## Zn3Al4 (I4/mmm, tetragonal)
ML-r²SCAN results
total magnetic moment per atom: 0.000 μB/atom